## Ca₂PbF₆ (I4/mmm, no. 139)
ML-r²SCAN+rVV10 results
mean electron mass: 0.90 electron masses

## Bi₂Ti₃O₉ (Cc, no. 9)
ML-r²SCAN results
mean electron mass: 1.80 electron masses

## ZnMoO4 (C2/c)
ML-r²SCAN+rVV10 results
mean electron mass: 2.43 electron masses

## Ca3CdCl8 (R-3m)
ML-r²SCAN+rVV10 results
mean electron mass: 0.62 electron masses

## RbNaLi₂Hg₂S₂O₂ (P4/nmm, no. 129)
ML-r²SCAN results
mean electron mass: 0.35 electron masses

## B₂₁H₁₆O (P1̄, no. 2)
ML-r²SCAN+rVV10 results
mean electron mass: 7.6 electron masses

## Cs₂RbTlCl₄ (P2/m, no. 10)
ML-r²SCAN+rVV10 results
mean electron mass: 0.68 electron masses

## Bi₂Si₂O₇ (C2/m, no. 12)
ML-r²SCAN, without spin-orbit coupling, over all directions results
mean electron mass: 0.56 electron masses

## Co₇SbO₈(CrO₄) (Imma, no. 74)
ML-r²SCAN+U results
mean electron mass: 1.21 electron masses

## FrCsKLuI₆ (Fm3̄m, no. 225)
ML-r²SCAN+rVV10 results
mean electron mass: 1.03 electron masses

## CsRb3Cl4 (Cmmm)
ML-r²SCAN+rVV10 results
mean electron mass: 0.42 electron masses

## Sr₂LuTaO₆ (Fm3̄m, no. 225)
ML-r²SCAN results
mean electron mass: 0.73 electron masses

## Ni2BiBO6 (Fm-3m)
ML-r²SCAN+U results
mean electron mass: 0.43 electron masses

## Rb₂VW₃O₁₂ (P6₃/m, no. 176)
ML-r²SCAN+U results
mean electron mass: 4.2 electron masses

## yttrium niobate (YNbO₄) (C2/c, no. 15)
ML-r²SCAN results
mean electron mass: 1.97 electron masses

## Sr₂Pb₂GdCu₃O₈ (P4/mmm, no. 123)
ML-r²SCAN results
mean electron mass: 0.85 electron masses